Estimates, from a fitted model

# ML-estimated electron affinity EA [electron volts]; ML-estimated hardness [HV]; ML-estimated incompressibility [GPa]
RbAg2Sb is 2.46 125 27
Cs₂RbFe₃P₄ is 2.20 311 28
BaCu₂SnO₄ (space group P3₁) is 2.95 442 80
Li₃AlSb₂ is 2.96 356 36
Ti₁.₀₀₇S₁.₈Se₀.₂ is 5.63 183 49
Ca₀.₀₆Cd₀.₉₄Br₂ (space group R3̄m) is 4.10 41.9 22
Ga₂Bi₄O₉ is 2.43 420 73
CdAg2GeSe4 (space group P31) is 4.76 149 48
FeO6La2SeBr3 is 4.33 283 50
CaZr₀.₂Ti₀.₈O₃ is 3.37 868 170
Te₀.₉₆Se₀.₀₄ is 4.72 75 20
GeO is 3.72 359 40
KBr₀.₉₂Cl₀.₀₈ is 0.84 7.7 16
Ba₃Al₂Ag₆Ge₃Se₁₅ is 3.98 251 42
Sr0.04Ba0.96O is 0.65 328 74
RbTl₃SbBr₇ is 3.39 45.1 14
KPr₆N₃Cl₁₀ is 2.08 241 45
SeS₂ is 3.83 58 11
Na₅SnCBr₃N₂ (space group Pm3̄m) is 2.08 140 22
As2C is 3.87 542 36
KP₂TlSe₆ is 3.55 109 18
CBr₃ is 3.29 76 9
TmGaSbP is 3.88 519 75
Na2Zn5As4 is 2.74 246 44
CuC0.99S0.99N0.98I0.02 is 2.29 279 39
MnAg₂SnS₄ is 4.74 172 52
Zr₀.₉₂₇Si₀.₁₀₃Se₂ is 5.05 218 36
Cs₅As₂F₁₁ is 0.64 115 17
InCl₃ is 4.31 69 13
AlSbH₉C₃Br₃ is 2.49 117 9
CH6NGeCl3 is 2.88 85 10
CeAgSe₂ is 4.06 146 59